Estimates, from a fitted model

ML-estimated volume resistivity [μΩ cm]:
TiTaMgSi | 54
NbPdGe | 138
Eu0.92Sr0.08Ni1.95As2 | 68
AlMg3N | 63
MgS2Mn12 | 170
YbGa3 | 26.5
Zr3GeSi2 | 43.4
TaGeAs | 196
BiPd3Eu4 | 88
Zr3GaN | 66
CoB2 | 37.3
LaP12Ir4 | 332
Hf2CO | 30.4
Pb2Sc | 43.2
Ni3As0.6N0.4 | 50
CrFeCo (No. 189) | 53
La0.65Ho0.35 | 85
BaRh2Fe9 | 87
VPdSi | 196
ZrB (No. 225) | 35.8
Dy4MgSi4Ni2 (No. 12) | 94
HfTiInN | 48.7
Ce2Ni17 | 32.4
SrSiPd3 | 31.6
TmNbSb | 91
RbSe2Pd2 | 165
Ce2.97Sm0.03InHf0.934N0.025 | 199
Co3Sn2O2 | 303
W0.1Ir0.9 | 13.9
LaCo1.4Rh0.6B2 | 51
Ba0.34Sr0.66Si2 | 45.3
BaFeCoP2 (No. 139) | 72